# Estimates from a network trained on simulations for real and hypothetical materials (not simulated directly)

We ran ML-r2SCAN on YNi5Si3 (space group Pnma) and found that its μ0M is 0.02 T.